Machine-learning estimates, not calculations

Crystal, System, Functional, Pair binding energy at total charge +4 [eV]
corundum (Al2O3), first-neighbour pair formed by Ta substituting for Al and one P atom in place of a host O atom, ML-estimated HSE06, -0.85